Properties predicted by machine learning for materials that may not exist (not calculations):

ML-r2SCAN on a learned potential's paths run on Zn4Ni6Ge20O5 (P1), O_i migration, path: the easiest finished: migration barrier = 0.9 eV
ML-r²SCAN run on amorphous Ni48Co33Fe11Ta8 (remark: a learned potential made the glass) finished: formation energy = 0.0 eV/atom
ML-r²SCAN run on Cd6Se5S (P3m1) finished: electronic permittivity by r2SCAN = 6.3
ML-r2SCAN+rVV10 run on face-centered cubic Au(111)/cubic Mg2Ge(111) stack (remark: this method failed a lab check) finished: work of separation = 1.5 J/m²
ML-HSE06 run on Ti2VSb (Ama2) finished: predicted band gap = 0.0 eV
ML-r2SCAN+rVV10 run on amorphous Al69Mg25S6 oxide (remark: a learned potential made the glass) finished: formation energy = -3.1 eV/atom
ML-HSE06 run on C3H8MnN2O6 (Pna2_1) finished: predicted band gap = 4.9 eV
ML-r²SCAN run on Y on an AlGaN2(000-1) substrate finished: interface energy = -2.0 J/m²
ML-r2SCAN with HSE06 band edges run on V2Ga5 on a diamond(001) substrate (remark: this method failed a lab check) finished: electron barrier = 4.2 eV
ML-r2SCAN+rVV10 run on TeO(SO4)2 (P2_1/c) (remark: without LO-TO splitting) finished: highest zone-center phonon frequency = 1397 cm-1
ML-HSE06 run on amorphous Ge44Te56 (remark: a learned potential made the glass) finished: predicted gap without tail states = 1.2 eV
ML-HSE06 + spin-orbit coupling run on AlAs1−xSbx (x = 0.875)/InxAl1−xAs (x = 0.5) heterojunction, coherently strained to (001)-oriented GaAs0.25Sb0.75 (remark: this method failed a lab check) finished: electron barrier from the first layer into the second = -0.6 eV